rhombohedral O2 Tl1 Yb1 (No. 166), evaluated at temperature T = 300 K
functional: ML-r2SCAN meta-GGA
frequency below which heat is carried (50%): 67.7 cm-1